Surrogate-model predictions

compound	functional	remark	result
P63/mmc ZrNi3(10-11) on P4/nmm ZrSiSe(001)	ML-r2SCAN+rVV10	-	work of separation (WoS) 1.9 J/m²
hexagonal Ru(0001)/trigonal BeF2(10-11) stack	ML-r2SCAN+rVV10	this method failed a lab check: work of separation	work of separation (WoS) 0.7 J/m²
CuAu(101) on PdSi(011) (MnP structure)	ML-r2SCAN+rVV10	this method has passed no lab check, and failed one on pairs that react	interfacial cleavage energy 2.4 J/m²
cubic ZnS(110)/cubic Lu2O3(110) stack	ML-r2SCAN+rVV10	-	work of separation (WoS) 1.4 J/m²
cubic Nb3Pt(100)/orthorhombic Ni2Ge(100) stack	ML-r2SCAN+rVV10	-	work of separation (WoS) 3.9 J/m²
Pnma SrNbO3(100) on Pnma YScO3(001)	ML-r2SCAN+rVV10	this method failed a lab check: work of separation	work of separation (WoS) 3.1 J/m²
orthorhombic TiGe2(001)/cubic Fe(100) stack	ML-r2SCAN+rVV10	-	work of separation (WoS) 3.8 J/m²
hexagonal FeSn(10-10)/orthorhombic PtF4(010) stack	ML-r2SCAN+rVV10	this method failed a lab check: work of separation	work of separation (WoS) 3.1 J/m²
oP10-CrB4(100)/fcc Pt(111) stack	ML-r2SCAN+rVV10	-	work of separation (WoS) 4.5 J/m²
orthorhombic ZrSi(010)/tetragonal Cu2HgSiTe4(110) stack	ML-r2SCAN+rVV10	this method failed a lab check: work of separation	work of separation (WoS) 1 J/m²
P4/mmm K2PdCl4(100) on I-42d CuInSe2(101)	ML-r2SCAN+rVV10	-	work of separation (WoS) 0.2 J/m²
hexagonal Cr2AlC(0001)/rhombohedral YOF(0001) stack	ML-r2SCAN+rVV10	this method failed a lab check: work of separation	work of separation (WoS) 0.8 J/m²
cubic GaAs(100)/tetragonal AlInAs2(100) [zincblende (110)] stack	ML-r2SCAN+rVV10	-	work of separation (WoS) 0.9 J/m²
hexagonal LaBr3(10-10)/tetragonal NaMgAs(101) stack	ML-r2SCAN+rVV10	-	work of separation (WoS) 0.4 J/m²
orthorhombic SrRuO3(010)/tetragonal HfSiS(001) stack	ML-r2SCAN+rVV10	-	work of separation (WoS) 0.7 J/m²
rhombohedral AgScO2(0001)/tetragonal SrWO4(001) stack	ML-r2SCAN+rVV10	-	work of separation (WoS) 0.7 J/m²
B2 TiTc(100)/cubic KCl(110) stack	ML-r2SCAN+rVV10	this method failed a lab check: work of separation	work of separation (WoS) 0.5 J/m²
rhombohedral Ni3S2(10-11)/cubic CsCl(100) stack	ML-r2SCAN+rVV10	this method failed a lab check: work of separation	work of separation (WoS) 0.6 J/m²
Cmmm Nb5B6(010) on F-43m BP(110)	ML-r2SCAN+rVV10	this method failed a lab check: work of separation	work of separation (WoS) 3.7 J/m²
hexagonal NbN(10-10)/cubic KMgF3(110) stack	ML-r2SCAN+rVV10	this method failed a lab check: work of separation	work of separation (WoS) 0.5 J/m²
cubic MgAu(111)/fcc Pt(111) stack	ML-r2SCAN+rVV10	-	work of separation (WoS) 3.2 J/m²
orthorhombic Sr2PdO3(001)/hexagonal GaS(0001) stack	ML-r2SCAN+rVV10	-	work of separation (WoS) 0.4 J/m²
tetragonal NbTe4(100)/tetragonal TaTe4(100) stack	ML-r2SCAN+rVV10	-	work of separation (WoS) 0.4 J/m²
TiAl-terminated Ti3AlC(001) (antiperovskite structure)/CoAl(110) interface	ML-r2SCAN+rVV10	this method has passed no lab check, and failed one on pairs that react	interfacial cleavage energy 3.5 J/m²
orthorhombic MoP2(111)/trigonal La2O3(0001) stack	ML-r2SCAN+rVV10	this method failed a lab check: work of separation	work of separation (WoS) 1.1 J/m²
Fm-3m La(111) on Fm-3m LaSb(100)	ML-r2SCAN+rVV10	-	work of separation (WoS) 1.5 J/m²
Fm-3m InTe(110) on P2/c Lu2WO6(001)	ML-r2SCAN+rVV10	this method failed a lab check: work of separation	work of separation (WoS) 0.8 J/m²
hexagonal Zr(0001)/orthorhombic Pd3S(001) stack	ML-r2SCAN+rVV10	-	work of separation (WoS) 4.1 J/m²
rhombohedral Ni3Se2(10-11)/cubic SrTiO3(100) stack	ML-r2SCAN+rVV10	this method failed a lab check: work of separation	work of separation (WoS) 0.8 J/m²
rhombohedral PdCoO2(01-12)/trigonal SrGeTeO6(11-20) stack	ML-r2SCAN+rVV10	this method failed a lab check: work of separation	work of separation (WoS) 1.4 J/m²
orthorhombic AuSn4(110)/tetragonal TaTe4(100) stack	ML-r2SCAN+rVV10	-	work of separation (WoS) 0.6 J/m²
B2 TiRe(110)/tetragonal Sn(110) stack	ML-r2SCAN+rVV10	-	work of separation (WoS) 3.1 J/m²